A fitted model's guesses

monoclinic NbMnLaSrO6 (space group #4), Se at the O position (Se_O), under the most favorable growth conditions for the defect / ML-r2SCAN with HSE06 band edges (remark: further charges may be stable) / E_form (E_F at midgap) 2.29 eV
monoclinic Rh3PdNa3S8 (space group #7) / ML-r²SCAN / bulk modulus 62 GPa
interface of AlAs0.0625P0.6875Sb0.25 with Ge, strained to Ge0.9Sn0.1 (001) / ML-HSE06 with spin–orbit coupling (remark: this method failed a lab check) / ΔE_c (second layer relative to the first layer) 0.10 eV
MnYO4 (space group Pnma), (110) surface, from the bulk band edges / ML-r2SCAN+U / IP 6.66 eV
BaAl2Si2O8 (space group C2/c) / ML-r²SCAN / CBM effective mass 0.48 m0
tetragonal UCeRb6K2Te19 (space group #96), neutral vacancy on the Te sublattice (V_Te), in the tellurium-rich limit / ML-r2SCAN+rVV10 / defect formation enthalpy ΔH_f 0.55 eV
hexagonal IrInZn2Mg4 (space group #187) / ML-r²SCAN / bulk modulus 74 GPa
a-(TiO2)0.782(P2O5)0.117(HfO2)0.101 / ML-r2SCAN+rVV10 (remark: a learned potential made the glass) / formation energy -3.15 eV atom⁻¹
stack with a mixed oxide of dysprosium (50%) and sodium (50%) between amorphous SiO2 and amorphous HfO2 / ML-r²SCAN (remark: a learned potential made the glass; this method failed a lab check; the HfO2 is largely crystalline) / threshold voltage shift -1.079 V
monoclinic Te2O5(001) covered by cubic Sc3InN(100) / ML-r2SCAN+rVV10 with HSE06 band edges (remark: this method failed a lab check) / n-SBH 0.58 eV
tetragonal V5As4 (1 1 0) (space group #87) / an ML model of the study of adsorption in HSE06+D4 (starting from r2SCAN's structures) / nitrogen adsorption energy E_ads at the HSE06-D4 level 0.14 eV
orthorhombic SrCO3(001) covered by hexagonal Zr(0001) / ML-r2SCAN+rVV10 with HSE06 band edges (remark: this method failed a lab check) / n-SBH 1.07 eV